# Approximate values from a learned model

We ran ML-r²SCAN+rVV10 with HSE06 band edges on a Ni2Si(100) (Pnma)/BiGaO3(001) (Pcca) Schottky contact (remark: this method failed a lab check) and found that its electron barrier is 0.7 eV.